Approximate values: calculated results with some random noise added.

With approximate HSE06 (VASP, unrelaxed, k points: 2), the electron injection barrier shift for B_Si at the a-Ti0.50Si0.50/Si contact (sample 7, plane 1, site 3, neighbours: 4 Ti, 2 Si) is 0.1 eV.
We report the approximate HSE06 hybrid DFT migration barrier in all three dimensions for Ca migration by the interstitial mechanism in YOF (R-3m, rhombohedral, charge +2) (remark: In r2SCAN the search met a form with two or more host atoms on other elements' sites, 2.2 eV under the path's top) as about 3.83 eV.
In the approximate HSE06 hybrid DFT description of an In-for-Ga substitution neighboring a Li interstitial (In_{Ga}–Li_{i}) in β-gallium sesquioxide, the binding energy of the complex for neutral pair from neutral constituents (positive means attraction) is about 0.20 eV.
In the case of a Mg-for-Zn substitution neighboring a H interstitial (Mg_{Zn}–H_{i}) in wurtzite zinc monoxide, the binding energy of the complex for neutral pair from neutral constituents (positive means attraction) from approximate HSE06 hybrid DFT is 0.13 eV.
Checked the approximate HSE06 hybrid DFT (-/3-) charge transition level above the VBM for a Hf-for-La substitution neighboring an O self-interstitial (Hf_{La}–O_{i}) in hexagonal lanthanum sesquioxide (remark: the host may rearrange around Hf_La–O_i(-3)) and got 4.7 eV.
The approximate PBE0 number for the metastable (-/2-) charge transition level above the VBM of a Li-for-Ga substitution neighboring a S-for-O substitution (Li_{Ga}–S_{O}) in β-gallium sesquioxide is 3.0 eV.
If you need the lowest calculated energy vs. the NN pair (charge +3, separation 3.79 Å) for a F-for-O substitution neighboring a Sn-for-Zn substitution (F_{O}–Sn_{Zn}) in B4 zinc monoxide, approximate r2SCAN meta-GGA gives about -0.16 eV.
In the approximate r2SCAN meta-GGA description of substitutional Ga on Ge or Si sites at the Si/Si0.75Ge0.25(001) heterointerface (1.66×10¹⁴ per cm²) (remark: the alloy is an ordered stand-in), the site energy w.r.t. the main interface site (substituting for Si, 1st Si0.75Ge0.25 atomic layer) is 0.02 eV.
We report the approximate HSE06 hybrid DFT barrier to migration in the [0 1 0] direction for diffusion of interstitial He in θ-aluminum(III) oxide (C2/m, No. 12, neutral) as 0.72 eV.
The VBO (GaAs0.4375P0.5625 − Ge) for GaAs0.4375P0.5625/Ge on Ge(110), according to approximate HSE06 with spin–orbit coupling, is about -0.9 eV.
For a Cl-for-Te substitution neighboring a Ga-for-Cd substitution (Cl_{Te}–Ga_{Cd}) in zinc-blende cadmium(II) telluride, the lowest calculated energy vs. the NN pair (charge +2, separation 5.44 Å) expected from approximate r2SCAN meta-GGA is about -0.25 eV.
For the energy of segregation per defect for the C-decorated Co Σ9(114) grain boundary (GB variant 2, interstitial sites 1 and 3 both occupied), the approximate r²SCAN (Ansatz, mesh ang: 45) value is -0.84 eV.
For the binding energy of the complex for C_{O}^0 + Mg_{Si}^0 ⇌ (C_{O}–Mg_{Si})^0 (positive means attraction) of a C-for-O substitution neighboring a Mg-for-Si substitution (C_{O}–Mg_{Si}) in quartz (silicon(IV) oxide) (P3_221, No. 154) (remark: the host may rearrange around Mg_Si(0)), approximate r2SCAN meta-GGA yields about 4.77 eV.
What does approximate HSE06 hybrid DFT give for the binding energy of the complex for neutral pair from neutral constituents (positive means attraction) of a vacancy of Ga next to interstitial H in zinc-blende GaSb (F-43m)? about 2.29 eV.
Going by approximate r2SCAN meta-GGA, the barrier to migration along the (0 0 1) plane for diffusion of interstitial Mo in hexagonal lanthanum sesquioxide (P-3m1, No. 164, +2 charge state) (remark: The lowest form's or the saddle's largest moves, in the smaller cell and then in HSE06, add up to over 0.8 Å, so HSE06's value is less sure; If the spin changes on the way, to 2 unpaired electrons, the barrier in r2SCAN could be as low as 2.43 eV; If the spin changes on the way, to 2 unpaired electrons, the barrier in HSE06 could be as low as 2.43 eV) should be about 3.1 eV.
Approximate r2SCAN meta-GGA puts the energy of segregation per defect for the Mo Σ5(310) grain boundary co-doped with one C atom in each of voids 1 and 2 and one O atom in place of Mo at the compressed site at -1.3 eV.
